Estimates, from a fitted model

Columns: ML-estimated direct gap E_g^d [electronvolts]; ML-estimated volume per atom [Å³]; ML-estimated melting point [K]; ML-estimated static dielectric constant
BaCu3Ti4O12, 2.15 10.62 1800 119
RuCu2Nb2O7, 1.13 11.65 1400 18.8
Cs0.64Rb0.36GaS2 (C2/c), 4.08 28.8 1200 8.0
Ga0.04In0.96N, 1.31 15.20 1600 12.8
Mo0.98Y0.02Se2, 1.43 20.2 1500 14.0
W4Bi2Cu3O18, 2.07 12.59 1400 31.1
Y3GdS6, 2.24 22.8 1800 17.5
Rb3Nb2PSe11, 1.73 29.5 940 10.4
Li0.1Na1.9MoO4, 5.48 13.74 1100 6.0
La0.44Bi1.56S3, 1.32 25.3 1300 63
CuTmCaSe3, 2.29 22.9 1500 14.2
Ag2Hf2Eu3S8, 1.67 22.6 1600 19.4
orthorhombic CuErSrO3 (#63), 3.72 15.03 1800 13.1
Ca3Sb2O6, 4.09 16.56 1400 9.4
Cu2SrSiS4, 3.14 20.0 1300 9.8
AlBr3Cl6, 3.11 30.7 260 3.93